C3H4AgP3 in Pna21; ML-r2SCAN+rVV10; bulk modulus K 25.2 GPa
YTaO4 (yttrium tantalate) in C2/c; ML-r2SCAN; conduction-band effective mass 1.64 m0